ML estimates for real and hypothetical materials (not first-principles results):

- tetragonal SnO2 (110) grown on rhombohedral ZnSnF6 (01-12): ML-r²SCAN+rVV10 (remark: this method failed a lab check) work of separation 1.22 J/m²
- trigonal SnSe2 (0001) grown on fcc Au (111), coincidence cell 3: ML-r²SCAN+rVV10 (remark: this method failed a lab check) work of separation 0.90 J/m²
- cubic C (100) grown on cubic ZnGa2O4 (100): ML-r²SCAN+rVV10 (remark: this method failed a lab check) work of separation 3.62 J/m²
- P63/mmc Os(10-10) on R-3 Ba2BiSbO6(11-20): ML-r²SCAN+rVV10 (remark: this method failed a lab check) work of separation 2.00 J/m²
- P4/nmm NaMgAs(101) on I4/mmm Ba2PbO4(001): ML-r²SCAN+rVV10 (remark: this method failed a lab check) work of separation 1.12 J/m²
- tetragonal NbAs (101) grown on hexagonal La (0001): ML-r²SCAN+rVV10 (remark: this method failed a lab check) work of separation 3.05 J/m²
- hexagonal PbI2 (0001) [4H polytype] grown on orthorhombic FeP2 (010): ML-r²SCAN+rVV10 (remark: this method failed a lab check) work of separation 0.24 J/m²
- F-43m GaP(110) on Immm RbO(011): ML-r²SCAN+rVV10 (remark: this method failed a lab check) work of separation 0.31 J/m²
- I4/mmm Ba4As2O(001) on Pna21 CdP2(010): ML-r²SCAN+rVV10 (remark: this method failed a lab check) work of separation 0.78 J/m²
- P6/mmm ThNi2(10-11) on I41/a SrMoO4(001): ML-r²SCAN+rVV10 (remark: this method failed a lab check) work of separation 1.48 J/m²
- orthorhombic Mo2C (010) grown on α-BiNbO4 (100): ML-r²SCAN+rVV10 (remark: this method failed a lab check) work of separation 2.63 J/m²
- I4/mmm Ba3In2O6(001) on Imm2 SrSi6N8(100): ML-r²SCAN+rVV10 (remark: this method failed a lab check) work of separation 2.00 J/m²